Surrogate-model predictions

Within ML-estimated HSE, In on Ce's site next to interstitial C in ceria (CeO2) in Fm-3m is found to have a complex binding energy for In<sub>Ce</sub>[-] + C<sub>i</sub>[-] -> (In<sub>Ce</sub>–C<sub>i</sub>)[2-] (> 0 is attractive) of 0.72 eV.
Within ML-predicted HSE, C on N's site next to interstitial N in wurtzite GaN in P63mc is found to have a complex binding energy for C<sub>N</sub>[-] + N<sub>i</sub>[+] -> (C<sub>N</sub>–N<sub>i</sub>)[0] (> 0 is attractive) of 1.38 eV.
A complex of P on the C site and Ti on the C site in 4H-SiC in P6<sub>3</sub>mc was studied in ML-estimated HSE, where its complex binding energy for P<sub>C</sub>[+] + Ti<sub>C</sub>[-] -> (P<sub>C</sub>–Ti<sub>C</sub>)[0] (> 0 is attractive) equals 0.44 eV.
Within ML-estimated HSE, a complex of Mo on the Ga site and a Li interstitial in β-Ga<sub>2</sub>O<sub>3</sub> is found to have a complex binding energy for Mo<sub>Ga</sub>[+] + Li<sub>i</sub>[+] -> (Mo<sub>Ga</sub>–Li<sub>i</sub>)[2+] (> 0 is attractive) of -0.35 eV.
Within surrogate HSE, Cd on Zn's site next to I on Te's site in ZnTe in F-43m is found to have a complex binding energy for neutral defects (> 0 is attractive) of 0.14 eV.
Within ML-predicted HSE, a complex of Sc on the Zn site and Y on the Ga site in Ga1 In1 O4 Zn1 in P2/m (compositionally ordered alloy) is found to have a complex binding energy for E<sub>F</sub> at the VBM (> 0 is attractive) of 0.03 eV.